Surrogate-model predictions

polar orthorhombic HfO2 (space group Pca21), substitutional Sr impurity at the Hf site adjacent to the vanadium interstitial | ML-predicted hybrid DFT (HSE06) (remark: shallow levels aren't counted) | transition level above valence band (+3/+1): 0.64 eV
Si-I, complex of In substituting for Si and a N atom at an interstitial site | surrogate HSE06 | binding energy of the neutral pair: 1.45 eV
4H-SiC, one Ti atom in place of a host Si atom and Ti substituting for Si side by side | ML-estimated HSE06 | stabilization energy of the pair in Ti_Si(-1) + Ti_Si(0) → Ti_Si–Ti_Si(-1): 0.28 eV
α-Al2O3, Mn atom at an interstitial site beside a vacant O site | estimated HSE06 (remark: shallow levels aren't counted) | transition level below conduction band (0/-1): 1.37 eV